Estimated by a model fitted to DFT

ML-estimated r2SCAN+rVV10 predicts that a HoRh(111)/Cd(10-11) stack has an ideal work of separation of 2.6 J m-2.
ML-estimated r2SCAN+rVV10 gives a Ho2O2Se(01-11)/InF3(01-12) stack an ideal work of separation of 1.3 J m-2.
ML-estimated r2SCAN+rVV10 gives I4/mmm Pt2Si(100) on Cmce Ba2PdF6(100) (remark: this method failed a lab check: work of separation) an ideal work of separation of 0.7 J m-2.
ML-estimated r2SCAN+rVV10 predicts that a Pd2Ge(11-21)/WC(10-11) stack has an ideal work of separation of 3.2 J m-2.
ML-estimated r2SCAN+rVV10 gives I4/mmm Y2BiO2(001) on Pm-3m VTc(100) an ideal work of separation of 2.8 J m-2.
ML-estimated r2SCAN+rVV10 gives a Ta3Al2C(100)/TaMoN(001) stack an ideal work of separation of 2.9 J m-2.
ML-estimated r2SCAN+rVV10 gives a LuPd(111)/YSi(010) stack an ideal work of separation of 2.3 J m-2.
ML-estimated r2SCAN+rVV10 predicts that R-3c LaCuO3(10-14) on P4/mmm CoPt(001) has an ideal work of separation of 3.3 J m-2.
ML-estimated r2SCAN+rVV10 gives a Dy(0001)/ScPt(110) stack an ideal work of separation of 2.6 J m-2.
ML-estimated r2SCAN+rVV10 gives Fm-3m NaCl(110) on F-43m AlAs(100) an ideal work of separation of 0.7 J m-2.
ML-estimated r2SCAN+rVV10 gives an YAg(110)/ZrGe(001) stack an ideal work of separation of 2.2 J m-2.
ML-estimated r2SCAN+rVV10 gives the interface between Zn(0001) and orthorhombic perovskite-structured NaTaO3(010) (remark: this method failed a lab check: a work of adhesion's change between two substrates) an ideal work of separation of 0.5 J m-2.
ML-estimated r2SCAN+rVV10 predicts that a NbAs(001)/Ni3C(10-14) stack has an ideal work of separation of 4.8 J m-2.
ML-estimated r2SCAN+rVV10 gives Re(0001) on LiF(001) (rock salt structure) (remark: this method failed a lab check: a work of adhesion's change between two substrates) an ideal work of separation of 0.4 J m-2.
ML-estimated r2SCAN+rVV10 gives a Cr(110)/ZrB12(110) stack an ideal work of separation of 5.3 J m-2.
ML-estimated r2SCAN+rVV10 predicts that a Ti9Se2(100)/tetragonal ZrO2(100) stack (remark: this method failed a lab check: work of separation) has an ideal work of separation of 2.5 J m-2.
ML-estimated r2SCAN+rVV10 gives a LaNi2(111)/Nb(110) stack an ideal work of separation of 2.7 J m-2.
ML-estimated r2SCAN+rVV10 predicts that I4/mmm Pt2Si(112) on P-6m2 MoP(10-11) has an ideal work of separation of 3.2 J m-2.
ML-estimated r2SCAN+rVV10 predicts that Fm-3m Pt(110) on Pnma Ca2Ge(001) (remark: this method failed a lab check: work of separation) has an ideal work of separation of 3.6 J m-2.
ML-estimated r2SCAN+rVV10 gives a HfSi(210)/ferroelectric orthorhombic ZrO2(100) stack (remark: this method failed a lab check: work of separation) an ideal work of separation of 1.8 J m-2.
ML-estimated r2SCAN+rVV10 predicts that an YbIn(100)/ZrB12(100) stack has an ideal work of separation of 2.9 J m-2.
ML-estimated r2SCAN+rVV10 gives P4/mmm MnAl(001) on R-3m KHoS2(10-14) (remark: this method failed a lab check: work of separation) an ideal work of separation of 1.5 J m-2.
ML-estimated r2SCAN+rVV10 predicts that the interface between Ca(111) and M′-fergusonite-structured YTaO4(010) (remark: this method failed a lab check: a work of adhesion's change between two substrates) has an ideal work of separation of 1.2 J m-2.
ML-estimated r2SCAN+rVV10 gives a Cu(111)/RuSb2(010) stack (remark: this method failed a lab check: work of separation) an ideal work of separation of 1.9 J m-2.